Rough figures, taken from calculations and perturbed at random

| Crystal | System | Theory | Result |
|---|---|---|---|
| wurtzite GaN | defect pair of a Ca dopant on a Ga site and a S dopant on a N site | approximate HSE | transition level above valence band (+1/0) 0.33 eV |
| 4H-SiC | defect pair of an As dopant on a Si site and a vanadium dopant on a Si site | approximate HSE | transition level above valence band (+2/+1) 0.72 eV |